Machine-learning estimates, not calculations

ML-HSE06 predicts that scandium at a carbon site next to a vacancy on the silicon site in 4H-SiC in P63mc has a fixed-charge binding energy (q = +2) of 4.68 eV.

ML-HSE06 gives a nearest-neighbor pair of an extra, interstitial nitrogen atom and platinum at a germanium site in diamond-cubic Ge a neutral complex dissociation energy of 1.2 eV.

estimated HSE06 gives the nearest-neighbour pair of F at an interstitial site and the Lu-on-B substitution in bulk hexagonal BN a binding energy in the neutral charge state of 2.51 eV.

surrogate HSE06 predicts that O at an interstitial site as a nearest neighbour of Hf at a site normally held by Ga in wurtzite GaN in P63mc (remark: shallow levels aren't counted) has a E(+1/-1) − E_VBM of 2.08 eV.

estimated HSE06 predicts that substitutional W on the Zr site and a single Re atom replacing Zr on neighbouring sites in monoclinic ZrO2 in P21/c has a reaction energy gain for Re_Zr(-1) + W_Zr(-1) → Re_Zr–W_Zr(-2) of 0.33 eV.

estimated HSE06 predicts that Be on Si's site next to C on Si's site in β-Si3N4 (remark: shallow levels aren't counted) has a E_C − ε(0/-1) of 4.7 eV.

ML-HSE06 predicts that Al on Zr's site next to Na on Hf's site in Hf0.5Zr0.5O2 in hafnia's polar orthorhombic form, with Hf and Zr in alternate (001) planes has a binding energy of the pair in charge state -4 of -0.12 eV.

surrogate HSE06 predicts that Te on interstitial sites, q = +2 in C in Fd-3m (diamond-cubic) has a kinetic barrier to long-range diffusion of 5.05 eV.

ML-HSE06 predicts that a complex of the V_Si defect and a single K interstitial at nearest-neighbour separation in α-quartz SiO2 in P3221 has a pair binding energy at total charge -3 of 5.21 eV.

estimated HSE06 predicts that Sb occupying one Si site in the first coordination shell of a single Li interstitial in silicon has a binding energy of the neutral pair of -0.1 eV.

ML-HSE06 predicts that the Ti interstitial in the +2 charge state in YOF (rhombohedral) has a diffusion barrier of 1.8 eV.

ML-HSE06 predicts that Se on the O sublattice paired with a single As atom replacing Ga at nearest-neighbour distance in InGaZnO4 in P2/m (an ordered alloy) has an energy released by the reaction As_Ga(+2) + Se_O(+2) → As_Ga–Se_O(+4) of -1.22 eV.

ML-predicted HSE06 predicts that Mo occupying one Al site directly beside one Co atom in an interstitial position in α-Al2O3 in R-3c has a binding energy at E_F = the valence band's top of -2.95 eV.

surrogate HSE06 gives the B_Hf-Cu_Hf pair in polar orthorhombic HfO2 a binding energy (positive if they attract) (B_Hf(0) + Cu_Hf(0) → B_Hf–Cu_Hf(0)) of 1.43 eV.

estimated HSE06 gives a nearest-neighbor pair of Zr at a Ga site and Ti at a Ga site in zinc-blende GaSb (remark: shallow levels aren't counted) a transition level above valence band (+2/0) of 0.69 eV.

ML-estimated HSE06 gives an extra, interstitial Cu atom paired with an extra, interstitial Li atom in sinoite (Si2N2O) an energy gain upon Cu_i(-1) + Li_i(-1) → Cu_i–Li_i(-2) of 0.04 eV.

estimated HSE06 gives Li on La's site next to interstitial vanadium (V, which isn't a vacancy) in hexagonal La2O3 in P-3m1 (remark: shallow levels aren't counted) a charge-state transition level (0/-1) referenced to the VBM of 3.72 eV.

ML-HSE06 predicts that Cu on Zn's site next to interstitial Cl in wurtzite ZnO has a binding energy (attraction positive) for Cu_Zn(0) + Cl_i(+1) + e⁻ → Cu_Zn–Cl_i(0) of 1.1 eV.

estimated HSE06 gives substitutional Ga on the Sc sublattice paired with a H_i interstitial in bixbyite Sc2O3 a complex binding energy for total charge +1 of 0.31 eV.

ML-predicted HSE06 predicts that the Ca_Al-N_i complex in wurtzite AlN in P63mc has a binding energy (positive if they attract) (Ca_Al(-1) + N_i(0) → Ca_Al–N_i(-1)) of 0.52 eV.

ML-predicted HSE06 predicts that I hopping via vacancies in HfSiO4 in I41/amd (zircon-type, on O's site, paired with a vacancy of O, charge +1) has a hopping barrier for long-range diffusion of 4.54 eV.

surrogate HSE06 predicts that a Ga_Mo substitution next to a Sb atom occupying a Mo site in molybdenite (MoS2) in P63/mmc has a binding energy (positive if they attract) (Fermi level at mid-gap) of -0.45 eV.

ML-estimated HSE06 predicts that the 1NN complex of one Mg atom in place of a host B atom with substitutional Ag on the B site in cubic BAs has a defect-pair binding energy for Ag_B(0) + Mg_B(-1) → Ag_B–Mg_B(-1) of 0.38 eV.

estimated HSE06 predicts that indium on the aluminum site paired with an extra, interstitial cobalt atom in rhombohedral LaAlO3 (remark: shallow levels aren't counted) has a +2/+1 thermodynamic level (from VBM) of 2.52 eV.

ML-predicted HSE06 gives Cu on Ti's site next to interstitial K in anatase TiO2 an equilibrium binding energy at the host's own trapped hole's level of 0.35 eV.